ML estimates for materials that may not exist (not simulated directly):

ML-r²SCAN run on amorphous Ta-N (36 at.% N, balance Ta) (remark: a learned potential made the glass) finished: E_form = -0.61 eV/atom
ML-r2SCAN+rVV10 run on amorphous C51La29Al16P4 oxide (remark: a learned potential made the glass) finished: E_form = -2.92 eV/atom
ML-r2SCAN+rVV10 run on amorphous Ti28.6Sr12.8O35.7N22.8 (remark: a learned potential made the glass) finished: E_form = -2.63 eV/atom
ML-r2SCAN+rVV10 run on amorphous C-H-In (12 at.% H and 11 at.% In, balance C, density 1.800 g/cm³) (remark: a learned potential made the glass) finished: E_form = 0.41 eV/atom
ML-r2SCAN+rVV10 run on amorphous Co36Zr34Ta19Sr11 oxynitride with 44% N (remark: a learned potential made the glass) finished: E_form = -2.16 eV/atom
ML-r2SCAN+rVV10 run on amorphous Te74W18Si8 oxide (remark: a learned potential made the glass) finished: E_form = -1.48 eV/atom
ML-r²SCAN run on amorphous Fe-B-Ta-C (22 at.% B, 10 at.% Ta and 5 at.% C, balance Fe) (remark: a learned potential made the glass) finished: E_form = 0.03 eV/atom
ML-r²SCAN run on amorphous Co-P-Ta-Si (11 at.% P, 10 at.% Ta and 7 at.% Si, balance Co) (remark: a learned potential made the glass) finished: E_form = -0.12 eV/atom
ML-r2SCAN+rVV10 run on amorphous indium tantalum yttrium oxide (In0.4Ta0.38Y0.22O1.88) (remark: a learned potential made the glass) finished: E_form = -2.82 eV/atom
ML-r²SCAN run on amorphous O57B23Ni20 (remark: a learned potential made the glass) finished: E_form = -2.12 eV/atom
ML-r2SCAN+rVV10 run on amorphous tantalum silicon zirconium titanium oxide (Ta0.62Si0.16Zr0.16Ti0.06O2.31) (remark: a learned potential made the glass) finished: E_form = -3.12 eV/atom
ML-r²SCAN run on amorphous Ti79B18Si3 (remark: a learned potential made the glass) finished: E_form = -0.16 eV/atom
ML-r2SCAN+rVV10 run on amorphous Si66Ge18C10Fe6 oxide (remark: a learned potential made the glass) finished: E_form = -2.64 eV/atom
ML-r2SCAN+rVV10 run on amorphous Ti-As-Si (17 at.% As and 7 at.% Si, balance Ti) (remark: a learned potential made the glass) finished: E_form = -0.51 eV/atom
ML-r²SCAN run on amorphous Co-Fe-B (41 at.% Fe and 12 at.% B, balance Co) (remark: a learned potential made the glass) finished: E_form = 0.04 eV/atom
ML-r2SCAN+rVV10 run on amorphous Hf34Zr23La22Al21 oxynitride with 55% N (remark: a learned potential made the glass) finished: E_form = -2.48 eV/atom